PdSi(111)/Ta2O5(100) by ML-r2SCAN+rVV10 with HSE06 band edges (remark: this method failed a lab check) → Schottky barrier height for holes 4.3 eV
TaAs2 (P21/c), Te on As's site, in the growth that favours it most by ML-r2SCAN+rVV10 with HSE06 band edges (remark: further charges may be stable) → E_form at the VBM (q = -1) 2.0 eV
Li2RhO2F (Pmmn) by ML-r2SCAN shifted to the HSE06 gap → α_direct at λ = 589 nm 0 per μm
monoclinic CeSbSe3 (No. 11) by ML-r2SCAN + SOC → r2SCAN+SOC band gap 0.3 eV